{"formula": "LiInSeS", "sg": "I2₁2₁2₁", "xc": "ML-r2SCANh", "static dielectric constant": 7.7}
{"formula": "Fe₂O₂(SeO₃)", "sg": "P2₁/c", "xc": "ML-r2SCAN+U, with HSE06's ε∞", "static dielectric constant": 13.8}
{"formula": "NiZr₂O₅", "sg": "Cmcm", "xc": "ML-r2SCAN+U and HSE06", "static dielectric constant": 14.2}
{"formula": "Cs₃SrFe₂(PO₄)₃", "sg": "C2/m", "xc": "ML-r2SCAN+U, with HSE06's ε∞", "static dielectric constant": 8.9}
{"formula": "AgNO₂", "sg": "P2₁/c", "xc": "ML-DFT (r2SCAN)", "static dielectric constant": 7.9}
{"formula": "alpha-Ba₂P₂O₇", "xc": "ML-DFT (r2SCAN)", "static dielectric constant": 8.6}
{"formula": "ScGaCr₂O₆", "sg": "R3", "xc": "ML-PBEsol+U", "static dielectric constant": 14.6}
{"formula": "KLiHfF₆", "sg": "P3̄1c", "xc": "ML-DFT (r2SCAN)", "static dielectric constant": 5.99}
{"formula": "K₂CuCl₄", "sg": "Cmce", "xc": "ML-r2SCAN and HSE06", "static dielectric constant": 6.6}
{"formula": "RbPbPS₄", "sg": "Pnma", "xc": "ML-r2SCAN and r2SCAN+rVV10", "static dielectric constant": 16.7}
{"formula": "ordered AgGa₀.₅Al₀.₅O₂", "sg": "C2/c", "xc": "ML-r2SCAN and r2SCAN+rVV10", "static dielectric constant": 10.2}
{"formula": "Cs₂KInF₆", "sg": "P2₁/c", "xc": "ML-DFT (r2SCAN)", "static dielectric constant": 7.4}
{"formula": "NaSmO₂", "sg": "P2₁/c", "xc": "ML-DFT (r2SCAN)", "static dielectric constant": 14.7}
{"formula": "RaCaMgSi₂O₇", "sg": "P1̄", "xc": "ML-DFT (r2SCAN)", "static dielectric constant": 9.9}
{"formula": "Rb₅GeP₃", "sg": "Pnma", "xc": "ML-HSEsol", "static dielectric constant": 10.4}
{"formula": "MnHfO3", "sg": "P63cm", "xc": "ML-r2SCAN+U and HSE06", "static dielectric constant": 17.2}